Machine-learning estimates, not calculations

According to surrogate r2SCAN+rVV10, Pbcn FeAl3Si2(001) on P42/ncm gold(I) iodide (001) (remark: this method failed a lab check: work of separation) has a work per unit area to separate the interface into two free surfaces of 0.56 J/m^2.
At the surrogate r2SCAN+rVV10 level, Pm-3m ThRh3(110) on P-3m1 hafnium ditelluride (0001) shows a work per unit area to separate the interface into two free surfaces of 1.82 J/m^2.
At the surrogate r2SCAN+rVV10 level, Pm-3m scandium trialuminide (111) on Pm-3m TmIn3(111) shows a work per unit area to separate the interface into two free surfaces of 1.88 J/m^2.
At the surrogate r2SCAN+rVV10 level, P63/mmc Mg(0001) on C2/c SnNb2O6(100) (remark: this method failed a lab check: work of separation) shows a work per unit area to separate the interface into two free surfaces of 0.86 J/m^2.
At the surrogate r2SCAN+rVV10 level, R-3m HgIn(01-12) on C2/m niobium ditelluride (20-1) shows a work per unit area to separate the interface into two free surfaces of 0.66 J/m^2.
According to surrogate r2SCAN+rVV10, TiAl(101) on SrMoO4(001) (scheelite structure) (remark: this method failed a lab check: a work of adhesion's change between two substrates) has a reversible work per unit area to separate the interface into two free surfaces of 1.39 J/m^2.
According to surrogate r2SCAN+rVV10, I4/mcm dinickel boride (211) on I41/amd tungsten monoboride (001) has a work per unit area to separate the interface into two free surfaces of 4.52 J/m^2.
At the surrogate r2SCAN+rVV10 level, Pm-3m FeNi3(110) on Cmc21 barium magnesium fluoride (010) (remark: this method failed a lab check: work of separation) shows a work per unit area to separate the interface into two free surfaces of 0.6 J/m^2.
At the surrogate r2SCAN+rVV10 level, P42/mnm molybdenum dioxide (001) on P6222 tantalum digermanide (10-10) shows a work per unit area to separate the interface into two free surfaces of 2.41 J/m^2.
According to surrogate r2SCAN+rVV10, Fm-3m Al(111) on P21/m HfTe3(001) has a work per unit area to separate the interface into two free surfaces of 0.76 J/m^2.
According to surrogate r2SCAN+rVV10, Pm-3m ZrRh3(100) on P63/mcm Hf5Ge3(10-10) has a work per unit area to separate the interface into two free surfaces of 5.47 J/m^2.
At the surrogate r2SCAN+rVV10 level, Pm-3m Cu3Au(100) on Fm-3m zirconium nitride (100) shows a work per unit area to separate the interface into two free surfaces of 2.42 J/m^2.
At the surrogate r2SCAN+rVV10 level, Pm-3m PrHg(110) on P6/mmm hafnium diboride (10-11) shows a work per unit area to separate the interface into two free surfaces of 2.26 J/m^2.
According to surrogate r2SCAN+rVV10, Fd-3m magnesium aluminate (100) on F-43m gallium phosphide (110) has a work per unit area to separate the interface into two free surfaces of 1.71 J/m^2.
At the surrogate r2SCAN+rVV10 level, F-43m NiMnSb(110) on Fm-3m silver(111) shows a work per unit area to separate the interface into two free surfaces of 1.89 J/m^2.
According to surrogate r2SCAN+rVV10, I41md tantalum arsenide (101) on P63/mmc lutetium(0001) has a work per unit area to separate the interface into two free surfaces of 3.72 J/m^2.
According to surrogate r2SCAN+rVV10, Fd-3m LuRh2(110) on Pnma ZrPtGe(100) has a work per unit area to separate the interface into two free surfaces of 4.36 J/m^2.
At the surrogate r2SCAN+rVV10 level, P63/mmc titanium(0001) on F-43m zinc telluride (100) (remark: this method failed a lab check: work of separation) shows a work per unit area to separate the interface into two free surfaces of 2.15 J/m^2.
At the surrogate r2SCAN+rVV10 level, P4/mmm SrNb4O6(001) on I41/amd zirconium silicate (110) (remark: this method failed a lab check: work of separation) shows a work per unit area to separate the interface into two free surfaces of 1.2 J/m^2.
According to surrogate r2SCAN+rVV10, F-43m ZnSe(110) on R-3m CuInO2(11-20) has a work per unit area to separate the interface into two free surfaces of 1.02 J/m^2.
According to surrogate r2SCAN+rVV10, I41md niobium phosphide (001) on I4/mmm La2BiO2(101) has a work per unit area to separate the interface into two free surfaces of 2.32 J/m^2.
According to surrogate r2SCAN+rVV10, R-3c TeO3(01-12) on Pa-3 MgTe2(100) has a work per unit area to separate the interface into two free surfaces of 1.98 J/m^2.
According to surrogate r2SCAN+rVV10, I4/mmm indium(101) on P63/mmc sodium phosphide (0001) (remark: this method failed a lab check: work of separation) has a work per unit area to separate the interface into two free surfaces of 0.92 J/m^2.
At the surrogate r2SCAN+rVV10 level, Fm-3m actinium(111) on Pm-3m ScRh3(111) shows a work per unit area to separate the interface into two free surfaces of 3.21 J/m^2.
According to surrogate r2SCAN+rVV10, I4/mmm titanium trialuminide (001) on Pm-3m strontium titanate (110) (remark: this method failed a lab check: work of separation) has a work per unit area to separate the interface into two free surfaces of 1.72 J/m^2.
According to surrogate r2SCAN+rVV10, Pbam Ru5Si3(110) on Fm-3m KBr(110) (remark: this method failed a lab check: work of separation) has a work per unit area to separate the interface into two free surfaces of 0.66 J/m^2.
At the surrogate r2SCAN+rVV10 level, Im-3m chromium(111) on C2/m Hf2Te(001) shows a work per unit area to separate the interface into two free surfaces of 1.79 J/m^2.
According to surrogate r2SCAN+rVV10, Fm-3m Pt(100) on R3m KBrO3(11-20) (remark: this method failed a lab check: work of separation) has a work per unit area to separate the interface into two free surfaces of 0.74 J/m^2.
At the surrogate r2SCAN+rVV10 level, Pm-3m TmAu(110) on Pna21 cadmium diphosphide (100) (remark: this method failed a lab check: work of separation) shows a work per unit area to separate the interface into two free surfaces of 1.65 J/m^2.
At the surrogate r2SCAN+rVV10 level, Fm-3m lead telluride (110) on F-43m ThNiSn(110) shows a work per unit area to separate the interface into two free surfaces of 1.88 J/m^2.
At the surrogate r2SCAN+rVV10 level, I4/mcm Ta2Ni(211) on P4/nmm NdSF(001) (remark: this method failed a lab check: work of separation) shows a work per unit area to separate the interface into two free surfaces of 2.18 J/m^2.
At the surrogate r2SCAN+rVV10 level, Cmcm BaPd(010) on Fm-3m lithium fluoride (100) (remark: this method failed a lab check: work of separation) shows a work per unit area to separate the interface into two free surfaces of 0.37 J/m^2.